# A fitted model's guesses (not first-principles results)

LiGa$_{8}$In$_{5}$ [I$\bar{4}$, no. 82] was studied in ML-r2SCAN, where its density equals 6.25 g/cm³.
Within ML-r2SCAN, CaIrAl$_{3}$Ga [Pmma, no. 51] is found to have a density of 5.75 g/cm³.
CuAgIn$_{4}$ [I4/mcm, no. 140] was studied in ML-r2SCAN, where its density equals 8.23 g/cm³.
Within ML-r2SCAN, Ta$_{4}$GaN$_{2}$ [R$\bar{3}$m, no. 166] is found to have a density of 14.4 g/cm³.
Na2AgCuTe2 (sodium silver copper telluride) [Ibam, no. 72] was studied in ML-r2SCAN, where its density equals 5.35 g/cm³.
Within ML-r2SCAN, Pd8FeAg5Hg2 [P1] is found to have a density of 11.9 g/cm³.
Within ML-r2SCAN, Er$_{4}$Te$_{3}$SeS$_{4}$O$_{26}$ [P2$_{1}$, no. 4] is found to have a density of 5.08 g/cm³.
Within ML-r2SCAN+U, Ba$_{8}$Cu$_{6}$I$_{2}$O$_{15}$ [Fm$\bar{3}$m, no. 225] is found to have a density of 6.18 g/cm³.
Ta$_{11}$CuTe$_{12}$ [R$\bar{3}$m, no. 166] was studied in ML-r2SCAN, where its density equals 9.9 g/cm³.
Zn$_{3}$Mn$_{2}$O$_{7}$ [R32, no. 155] was studied in ML-r2SCAN, where its density equals 5.80 g/cm³.
PoO(TeO$_{3}$) [Pmc2$_{1}$, no. 26] was studied in ML-r2SCAN+rVV10, where its density equals 7.53 g/cm³.
ScWC$_{2}$ [R$\bar{3}$m, no. 166] was studied in ML-r2SCAN, where its density equals 9.5 g/cm³.
Rb3LiTh2Se6 [C2/m] was studied in ML-r2SCAN+rVV10, where its density equals 5.27 g/cm³.
Within ML-r2SCAN, LiYNi$_{2}$Ge$_{2}$ [P$\bar{3}$m1, no. 164] is found to have a density of 6.46 g/cm³.
Within ML-r2SCAN, Hf$_{2}$ZrNi$_{2}$Pd$_{2}$B$_{4}$ [Pm, no. 6] is found to have a density of 10.2 g/cm³.
La$_{3}$Al$_{3}$Cr$_{3}$Si$_{6}$Ni$_{8}$ [Cm, no. 8] was studied in ML-r2SCAN, where its density equals 6.12 g/cm³.
Within ML-r2SCAN, Pd$_{2}$PtAu [P4/mmm, no. 123] is found to have a density of 16.1 g/cm³.
CoTi$_{4}$As$_{4}$ [I4/m, no. 87] was studied in ML-r2SCAN, where its density equals 5.87 g/cm³.
Within ML-r2SCAN+rVV10, Mg$_{2}$Cr$_{2}$S$_{5}$ [P$\bar{6}$m2, no. 187] is found to have a density of 3.21 g/cm³.
Hf$_{6}$AsSb [Pm$\bar{3}$, no. 200] was studied in ML-PBEsol, where its density equals 13.1 g/cm³.
La$_{8}$CuTe$_{7}$ [Fm$\bar{3}$m, no. 225] was studied in ML-r2SCAN+rVV10, where its density equals 6.47 g/cm³.
Mo$_{3}$ZnAs$_{4}$ [P$\bar{6}$m2, no. 187] was studied in ML-r2SCAN, where its density equals 8.09 g/cm³.
Within ML-r2SCAN, Sc$_{4}$Zn$_{2}$Ag [R$\bar{3}$m, no. 166] is found to have a density of 4.91 g/cm³.
Within ML-r2SCAN, Sc$_{6}$Mn$_{15}$Zn$_{4}$Ir$_{5}$ [Ibam, no. 72] is found to have a density of 8.20 g/cm³.